Machine-learning estimates, not calculations

formula  space group  system  theory  result
GeO2  P42/mnm  +2 state of Co_int, rutile  surrogate r2SCAN  migration barrier 0.51 eV
YOF  -  interstitial W atoms carrying total charge +2, rhombohedral  ML-predicted r2SCAN  hopping barrier for long-range diffusion 1.88 eV